Surrogate-model predictions

Q: What does ML-HSE06 give for the nearest-neighbour configuration of As occupying one O site and the Sc_Zr substitutional defect in monoclinic ZrO2 (remark: shallow levels aren't counted)?
A: The transition level above valence band (0/-2) is 2.78 eV.

Q: What does estimated HSE06 give for P at a Ge site paired with a Li interstitial in diamond-cubic Ge (Fd-3m)?
A: The equilibrium binding energy at mid-gap is -0.38 eV.

Q: What does ML-estimated HSE06 give for N on O's site next to Y on Si's site in α-quartz SiO2?
A: The binding energy for N_O(0) + Y_Si(0) → N_O–Y_Si(0) is 1.69 eV.

Q: What does ML-predicted HSE06 give for I on the O site paired with a O vacancy with charge +3 in rock-salt MgO?
A: The migration barrier is 2.94 eV.

Task: estimate the ML-HSE06 result for the Cu_i defect immediately neighbouring interstitial Cl in β-Ga2O3.
Answer: neutral complex dissociation energy 1.47 eV

Task: estimate the ML-predicted HSE06 result for S on O's site next to W on In's site in bixbyite In2O3.
Answer: E_B (neutral) -0.03 eV

Q: What does estimated r2SCAN give for mobile interstitial Mn, q = +1 in cuprite Cu2O?
A: The migration enthalpy is 0.54 eV.

Q: What does ML-r2SCAN give for Pt_C–V_C pair in TaC (Fm-3m) (rock-salt)?
A: The migration enthalpy is 4.12 eV.

Task: estimate the ML-predicted HSE06 result for a vacant P site beside a B_In substitution in zinc-blende InP.
Answer: binding energy (positive if they attract) (between neutral defects) 0.25 eV

Q: What does ML-predicted r2SCAN give for Cr interstitial carrying total charge +1 in WSe2 (bulk 2H)?
A: The long-range migration barrier is 0.87 eV.

Q: What does estimated HSE06 give for a complex of a boron atom occupying an aluminum site and lanthanum in place of one aluminum atom in wurtzite AlN?
A: The binding energy when E_F lies at the valence band's top is 0.42 eV.

Q: What does ML-estimated HSE06 give for Nb on Zn's site next to O on S's site in zinc-blende ZnS?
A: The binding energy (positive if they attract) (between neutral defects) is 0.36 eV.

Task: estimate the estimated r2SCAN result for Sn substituting Si and migrating via a Si vacancy in NiSi (Pnma) (orthorhombic).
Answer: migration energy 1.98 eV

Task: estimate the ML-HSE06 result for a complex of Mg at a Si site and Pd at a Si site in diamond cubic Si.
Answer: neutral binding energy 2.17 eV

Q: What does surrogate HSE06 give for a nearest-neighbor pair of Y on the Ti site and a Se atom occupying an O site in anatase TiO2 (I41/amd)?
A: The fixed-charge binding energy (q = +7) is 0.85 eV.

Q: What does ML-predicted HSE06 give for rhenium on the gallium site next to a silicon atom occupying a gallium site in GaSb-I?
A: The binding energy for E_F pinned at the valence band's top is -0.28 eV.

Q: What does ML-estimated HSE06 give for P migration by the vacancy mechanism in GaN (P63mc) (wurtzite, on N's site, paired with a vacancy of N, charge +3)?
A: The kinetic barrier to long-range diffusion is 3.3 eV.

Q: What does ML-estimated HSE06 give for F on O's site next to interstitial C in polar orthorhombic HfO2 (remark: shallow levels aren't counted)?
A: The +1/-1 charge-state transition energy above the VBM is 3.47 eV.

Q: What does estimated HSE06 give for C on Hf's site next to Mn on Hf's site in HfZrO4 (Pc) (an ordered alloy)?
A: The complex binding energy for total charge -5 is 0.04 eV.

Task: estimate the estimated HSE06 result for the O_C-V_C pair in charge state -2 in SiC (3C).
Answer: activation energy for migration 4.24 eV

Task: estimate the ML-estimated HSE06 result for a complex of arsenic replacing a gallium atom and a carbon interstitial in zinc-blende GaP (F-43m) (remark: shallow levels aren't counted).
Answer: ε(-1/-2) measured down from the conduction band edge 0.14 eV

Q: What does ML-HSE06 give for a nearest-neighbor pair of sulfur on the carbon site and substitutional gallium on the carbon sublattice in cubic diamond (C)?
A: The binding energy (positive if they attract) (between neutral defects) is 4.12 eV.

Task: estimate the ML-HSE06 result for the Fe_i-K_i pair in alpha-Al2O3 (R-3c).
Answer: energy released by the reaction Fe_i(+1) + K_i(+1) → Fe_i–K_i(+2) -0.23 eV

Q: What does ML-estimated HSE06 give for Zn at a site normally held by Si directly beside interstitial H in beta-Si3N4?
A: The neutral binding energy is 4.58 eV.